Surrogate-model predictions

crystal & symmetry & case & method & result \\
\hline
C & Fd$\bar{3}$m, #227 & (N$_{\mathrm{C}}$ + Na$_{\mathrm{i}}$) complex & ML-estimated HSE06 & binding energy (positive if they attract) (N_C(+1) + Na_i(+1) → N_C–Na_i(+2)) -1.13 eV \\
wurtzite AlN & P63mc & C on Al's site next to Ti on Al's site & ML-estimated HSE06 & binding energy (positive if they attract) (C_Al(+1) + Ti_Al(0) → C_Al–Ti_Al(+1)) 0.48 eV \\
corundum (Al$_2$O$_3$) & - & (Na$_{\mathrm{i}}$ + O$_{\mathrm{i}}$) complex & ML-predicted HSE06 & binding energy (positive if they attract) (between neutral defects) 4.33 eV \\
Si & - & (Br$_{\mathrm{Si}}$ + Li$_{\mathrm{i}}$) complex & estimated HSE06 & binding energy (positive if they attract) (between neutral defects) 0.82 eV \\
baddeleyite (ZrO$_2$) & - & (Mo$_{\mathrm{Zr}}$ + Y$_{\mathrm{Zr}}$) complex & estimated HSE06 & binding energy (positive if they attract) (Mo_Zr(+2) + Y_Zr(-1) → Mo_Zr–Y_Zr(+1)) 0.55 eV \\
Ge & - & (Si$_{\mathrm{Ge}}$ + Ti$_{\mathrm{Ge}}$) complex & ML-predicted HSE06 & binding energy (positive if they attract) (Si_Ge(0) + Ti_Ge(0) → Si_Ge–Ti_Ge(0)) -0.01 eV \\
GaSb & - & (Ga$_{\mathrm{Sb}}$ + C$_{\mathrm{i}}$) complex & ML-predicted HSE06 & binding energy (positive if they attract) (Ga_Sb(0) + C_i(0) → Ga_Sb–C_i(0)) 1.77 eV \\
4H-SiC & - & (Cl$_{\mathrm{Si}}$ + Sb$_{\mathrm{C}}$) complex & estimated HSE06 & binding energy (positive if they attract) (Cl_Si(-1) + Sb_C(+1) → Cl_Si–Sb_C(0)) 2.02 eV \\